Estimated by a model fitted to DFT

{"formula": "HfO2", "sg": "Pca21", "case": "substitutional Al on the Hf sublattice paired with a K atom at an interstitial site", "xc": "ML-HSE06", "binding energy (positive if they attract) (Al_Hf(-1) + K_i(+1) → Al_Hf–K_i(0)) [eV]": 0.94}